Surrogate-model predictions for possibly hypothetical materials (not calculations).

Within ML-r2SCAN+rVV10, a stack of two Ni₂SbSe₂ monolayers (remark: this method failed a lab check) is found to have a work of separation W_sep of 0.492 J/m2.